# Neural-network predictions for real and hypothetical materials (not first-principles results)

With ML-r2SCAN+rVV10, we obtain for rhombohedral LaAlO3(11-20) on top of Al4C3(0001) (remark: this method failed a lab check) an ideal work of separation (W_sep) of 0.95 J/m².
With ML-r2SCAN+rVV10, we obtain for Ti(0001) on top of BaSrTi2O6(110) [perovskite (100)], coincidence cell 2 (remark: this method failed a lab check) an ideal work of separation (W_sep) of 3.28 J/m².
Calculations on Ca2Ge(100) on top of Ga2AsP(100) [zincblende (110)] with ML-r2SCAN+rVV10 (remark: this method failed a lab check) yield an ideal work of separation (W_sep) of 1.34 J/m².
Calculations on La2Zr2O7(110) on top of Sr2PtS4(100) [Ama2] with ML-r2SCAN+rVV10 (remark: this method failed a lab check) yield an ideal work of separation (W_sep) of 0.66 J/m².
Calculations on YbHg(111) on top of Cr5B3(112) with ML-r2SCAN+rVV10 (remark: this method failed a lab check) yield an ideal work of separation (W_sep) of 3.14 J/m².
With ML-r2SCAN+rVV10, we obtain for P6/mmm LaCu2(0001) on P63/mmc MoSe2(0001) (remark: this method failed a lab check) an ideal work of separation (W_sep) of 1.15 J/m².
With ML-r2SCAN+rVV10, we obtain for 1T'-MoTe2(001) on top of GaGeTe(0001) (remark: this method failed a lab check) an ideal work of separation (W_sep) of 0.26 J/m².
Calculations on Nd2O3(01-11) on top of NbP(101) with ML-r2SCAN+rVV10 (remark: this method failed a lab check) yield an ideal work of separation (W_sep) of 1.67 J/m².
Calculations on NiB(010) on top of NaF(100) with ML-r2SCAN+rVV10 (remark: this method failed a lab check) yield an ideal work of separation (W_sep) of 0.38 J/m².
Calculations on Ba3SiO5(110) on top of LuN(100) with ML-r2SCAN+rVV10 (remark: this method failed a lab check) yield an ideal work of separation (W_sep) of 1.09 J/m².
Calculations on Pm-3m K3AuO(110) on Pmc21 AlGaN2(010) [wurtzite (10-10)] with ML-r2SCAN+rVV10 (remark: this method failed a lab check) yield an ideal work of separation (W_sep) of 0.72 J/m².
With ML-r2SCAN+rVV10, we obtain for Ti8C5(01-12) on top of ZnO(10-10), coincidence cell 4 (remark: this method failed a lab check) an ideal work of separation (W_sep) of 2.75 J/m².
With ML-r2SCAN+rVV10, we obtain for Co2MnSn(100) on top of BaZnO2(0001) (remark: this method failed a lab check) an ideal work of separation (W_sep) of 2.17 J/m².
With ML-r2SCAN+rVV10, we obtain for CoF2(100) on top of MoSe2(0001) (remark: this method failed a lab check) an ideal work of separation (W_sep) of 0.27 J/m².
With ML-r2SCAN+rVV10, we obtain for CaMg2N2(10-11) on top of Ca2PI(0001) (remark: this method failed a lab check) an ideal work of separation (W_sep) of 0.19 J/m².
Calculations on Ba3Nb2O8(01-12) on top of Cu2ZnSiS4(010) with ML-r2SCAN+rVV10 (remark: this method failed a lab check) yield an ideal work of separation (W_sep) of 0.69 J/m².